ML estimates for real and hypothetical materials (not simulated directly).

| formula | space group | method | CB1–CB2 separation [eV] |
|---|---|---|---|
| C13H14O2S2 | P-1 | ML-r2SCAN+rVV10 | 0.12 |